These calculated values have been blurred a little, so none is exact.

The approximate r²SCAN with HSE06 band edges electron barrier height for the ErS/diamond(111) interface (remark: this method failed its lab check; 4f levels left out) is about 4.2 eV.
Approximate DFT-r2SCAN | diffusion of platinum-site palladium via platinum vacancies in Pt (Fm-3m, fcc) | single-vacancy formation energy | 0.8 eV
Checked the approximate DFT-HSE06 impurity energy at the interface relative to the Ge interior for Br in an interfacial interstitial site of the Ge-on-Si(111) heterostructure (impurity sheet density 1.95×10¹⁴ cm⁻²) (remark: another sort of site lies lower) and got -0.1 eV.
Result for AuTi deposited on amorphous SiO2 (remark: a learned potential made the glass), approximate DFT-r2SCAN level, W_sep (unrelaxed): 1.14 J/m2.
[approximate HSE06 with spin–orbit coupling] The conduction band offset Ec(In0.0625Ga0.9375As) − Ec(In0.4375Ga0.5625P) for the Ga0.5625In0.4375P/Ga0.9375In0.0625As heterojunction, pseudomorphic on GaAs(001) is about -0.48 eV.
Density functional theory with approximate DFT-HSE06 puts the binding energy of the complex (positive if bound) for EF at the CBM for Ta on W's site next to a vacancy of W in 2H-WSe2 (P63/mmc) (remark: Ta_W–v_W(-3) may not be converged) at -0.24 eV.
The approximate r²SCAN (Ansatz, relaxing) prediction for the grain boundary segregation energy per defect of a (10-13) grain boundary in Ru with its tight atom taken out is -1.02 eV.
Question: For tin replacing aluminum (SnAl) in w-AlN, what is the metastable (+1/0) charge transition level above the VBM in approximate DFT-HSE06? Answer: about 4.7 eV.
Going by approximate DFT-HSE06, the energy barrier for three-dimensional migration for chromium diffusing interstitially in BN (F-43m, zinc-blende, charge state +2, unpaired electrons: 2) should be about 1.89 eV.
System: helium diffusing interstitially in YF3 (Pnma, orthorhombic, charge state 0); functional: approximate DFT-r2SCAN; barrier to migration in the [0 1 0] direction: about 0.97 eV.
The entry for the Mn-on-Al or Mn-on-Ga substitutional defect at the interface of Al0.5Ga0.5As on (001) GaAs (impurity sheet density 1.56×10¹⁴ cm⁻²) records the approximate DFT-r2SCAN solute energy relative to the main interface site (substituted for Ga, second atomic layer on the GaAs side) as 0.1 eV.
The predicted segregation energy with respect to a bulk site for sample 26 of the contact of amorphous Ti0.50Si0.50 on silicon with Si replaced by B at plane 3, site 2 (4 Si neighbours), using approximate HSE06 (VASP, unrelaxed, k points: 2), is about -1.35 eV.
Next is diffusion of platinum-site silicon via platinum vacancies in Pt (Fm-3m, fcc) (remark: The final single points moved r2SCAN's barrier by -0.10 eV, so it depends on the k-points, or on which electronic state a run finds), where approximate DFT-r2SCAN puts the diffusional activation energy at about 1.1 eV.
The approximate DFT-r2SCAN number for the E_seg (relative to bulk GaN) of the Zn-on-Al or Zn-on-Ga substitutional defect at the interface of Al0.25Ga0.75N on (0001) GaN (impurity sheet density 2.85×10¹⁴ cm⁻²) is -0.04 eV.
Our approximate r²SCAN+rVV10 estimate of the ideal work of separation for tetragonal Sn(110) covered by hexagonal Ta2GaC(0001) is 3.44 J/m2.
[approximate DFT-HSE06] The (0/-1) charge transition level below the CBM for tantalum replacing hafnium (TaHf) in m-HfO2 is 0.3 eV.
Entry for the yttrium–fluorine complex (YHf–FO) in monoclinic HfO2 (P21/c): approximate DFT-r2SCAN energy of the lowest-lying structure found with net charge 0 and pair distance 4.52 Å, referenced to the closest pair = about 0.28 eV.
